Estimates for ideal, clean interfaces

ML-predicted r²SCAN+rVV10 gives Pm-3m CuAu3(100) on P-3m1 Sm2O2S(0001) (remark: this method failed a lab check: work of separation) a work of separation per unit area of 1.06 J/m^2. ML-predicted r²SCAN+rVV10 predicts that PdGa(110) [P2$_{1}$3] on a SiO$_{2}$(10-11) [P3$_{2}$21] substrate (remark: this method failed a lab check: work of separation) has a work of separation per unit area of 1.71 J/m^2. ML-predicted r²SCAN+rVV10 gives Ni$_{3}$Ge(111) [Pm-3m] on an In(101) [I4/mmm] substrate a work of separation per unit area of 2.23 J/m^2. ML-predicted r²SCAN+rVV10 predicts that Ag(100) [Fm-3m] on a Zr$_{5}$Al$_{3}$C(10-10) [P6$_{3}$/mcm] substrate has a work of separation per unit area of 2.86 J/m^2. ML-predicted r²SCAN+rVV10 gives Pnnm Pd2B(101) on I4/mcm Ta5Si3(101) a work of separation per unit area of 4.25 J/m^2. ML-predicted r²SCAN+rVV10 gives P4/mmm MnAl(001) on Fddd TiSi2(111) a work of separation per unit area of 3.34 J/m^2. ML-predicted r²SCAN+rVV10 gives HfTe$_{2}$(0001) [P-3m1] on a Tb(0001) [P6$_{3}$/mmc] substrate a work of separation per unit area of 1.78 J/m^2. ML-predicted r²SCAN+rVV10 gives PtGe$_{2}$(110) [Pnnm] on a Sr$_{3}$Sn$_{2}$O$_{7}$(100) [Cmcm] substrate (remark: this method failed a lab check: work of separation) a work of separation per unit area of 0.96 J/m^2. ML-predicted r²SCAN+rVV10 gives I4/mmm WSi2(101) on I4/mcm Zr2Si(211) a work of separation per unit area of 3.68 J/m^2. ML-predicted r²SCAN+rVV10 predicts that Pm-3m CsCl(100) on Fd-3m ZnGa2O4(100) has a work of separation per unit area of 1.04 J/m^2. ML-predicted r²SCAN+rVV10 predicts that YZn(100) [Pm-3m] on a NaI(110) [Fm-3m] substrate (remark: this method failed a lab check: work of separation) has a work of separation per unit area of 0.56 J/m^2. ML-predicted r²SCAN+rVV10 gives I4/mmm Pt2Si(112) on Fm-3m Li2Te(111) (remark: this method failed a lab check: work of separation) a work of separation per unit area of 0.96 J/m^2. ML-predicted r²SCAN+rVV10 gives P4/mmm TaRu(110) on C2/m As2Te3(001) (remark: this method failed a lab check: work of separation) a work of separation per unit area of 2.75 J/m^2. ML-predicted r²SCAN+rVV10 predicts that WTe$_{2}$(001) [Pmn2$_{1}$] on a Ti$_{2}$GaC(10-10) [P6$_{3}$/mmc] substrate has a work of separation per unit area of 0.79 J/m^2. ML-predicted r²SCAN+rVV10 predicts that Fd-3m PrMg2(110) on P-3m1 MgCl2(0001) (remark: this method failed a lab check: work of separation) has a work of separation per unit area of 0.32 J/m^2. ML-predicted r²SCAN+rVV10 predicts that Fd-3m LiZn(111) on P43212 ZnP2(001) (remark: this method failed a lab check: work of separation) has a work of separation per unit area of 1.2 J/m^2. ML-predicted r²SCAN+rVV10 predicts that TiTc(100) [Pm-3m] on a Pa(101) [I4/mmm] substrate has a work of separation per unit area of 6.19 J/m^2. ML-predicted r²SCAN+rVV10 predicts that P213 CoSi(100) on I4/mcm Ta2B(211) has a work of separation per unit area of 4.5 J/m^2. ML-predicted r²SCAN+rVV10 gives Nb$_{2}$B$_{3}$(010) [Cmcm] on a TiSe(10-10) [P6$_{3}$/mmc] substrate a work of separation per unit area of 2.39 J/m^2. ML-predicted r²SCAN+rVV10 predicts that TiRu(100) [Pm-3m] on a Hf(10-10) [P6$_{3}$/mmc] substrate has a work of separation per unit area of 5.33 J/m^2. ML-predicted r²SCAN+rVV10 gives Pd(111) [Fm-3m] on an InS(010) [Pnnm] substrate (remark: this method failed a lab check: work of separation) a work of separation per unit area of 2.29 J/m^2. ML-predicted r²SCAN+rVV10 predicts that Cr$_{3}$Si(110) [Pm-3n] on a Pt$_{2}$Ge$_{3}$(100) [Pnma] substrate has a work of separation per unit area of 4.61 J/m^2. ML-predicted r²SCAN+rVV10 gives Ta(110) on a B-terminated ZrB$_{2}$(0001) (aluminium diboride structure) substrate (remark: this method has passed no lab check, and failed one on pairs that react) an interface separation energy of 7.47 J/m^2. ML-predicted r²SCAN+rVV10 predicts that Cmmm Nb5B6(010) on P63/mmc Hf(10-11) has a work of separation per unit area of 4.56 J/m^2. ML-predicted r²SCAN+rVV10 predicts that trigonal ZrTe2(0001) grown on cubic K2PtCl6(100) (remark: this method failed a lab check: work of separation) has a work of separation per unit area of 0.16 J/m^2. ML-predicted r²SCAN+rVV10 gives TiSi$_{2}$(001) [Cmcm] on a FeNi(101) [P4/mmm] substrate a work of separation per unit area of 3.73 J/m^2. ML-predicted r²SCAN+rVV10 gives TbMg(110) [Pm-3m] on a Mo$_{2}$GaC(10-10) [P6$_{3}$/mmc] substrate a work of separation per unit area of 2.2 J/m^2. ML-predicted r²SCAN+rVV10 gives ThTe(100) [Pm-3m] on a CuInSe$_{2}$(101) [I-42d] substrate (remark: this method failed a lab check: work of separation) a work of separation per unit area of 2.98 J/m^2. ML-predicted r²SCAN+rVV10 predicts that Fm-3m Ac(111) on C2/m Gd3BiO3(20-1) (remark: this method failed a lab check: work of separation) has a work of separation per unit area of 2.11 J/m^2. ML-predicted r²SCAN+rVV10 gives SrSn(010) [Cmcm] on a TiSi$_{2}$(021) [Cmcm] substrate a work of separation per unit area of 1.17 J/m^2. ML-predicted r²SCAN+rVV10 gives V$_{2}$MoO$_{8}$(010) [Cmm2] on a ZnSe(110) [F-43m] substrate a work of separation per unit area of 0.71 J/m^2. ML-predicted r²SCAN+rVV10 predicts that BaMg$_{2}$Bi$_{2}$(0001) [P-3m1] on a NbFeSb(110) [F-43m] substrate has a work of separation per unit area of 1.46 J/m^2.